Properties predicted by machine learning for real and hypothetical materials

Within ML-PBEsol+SOC, Hf2SbS (C2) is found to have an electrical resistivity at 300 K of 63 μΩ·cm. MgCo3 (Fm-3m) was studied in ML-DFT (PBEsol), where its electrical resistivity at 300 K equals 7 μΩ·cm. RhTa8C4S8 (P-3m1) was studied in ML-r2SCAN meta-GGA, where its electrical resistivity at 300 K equals 89 μΩ·cm. YGa12Ru2Au3 (Cm) was studied in ML-DFT (PBEsol), where its electrical resistivity at 300 K equals 52 μΩ·cm.